Estimates, from a fitted model

Right, the ML-estimated total thermal conductivity of Ce0.7Dy0.3O1.926 is 6.4 W/(m K).
MgV4Cl10O6 displays an ML-estimated thermal conductivity of 1.6 W/(m K).
In contrast, La0.91Yb0.09BO3 has an ML-estimated thermal conductivity λ of 3.19 W/(m K).
This thesis concerns AgNi2Al0.97Ga0.03Te4, which has an ML-estimated thermal conductivity of 0.0356 W/(cm K).
Q: What is the ML-estimated total thermal conductivity of TaCuO3F?
A: 3.03 W/(m K).
Typical ML-estimated thermal conductivity k of Cu3NbS3.71Se0.29: 0.0330 W/(cm K)
The ML-estimated heat conductivity of BiTe6Ag9 is on the order of 0.00193 W/(cm K).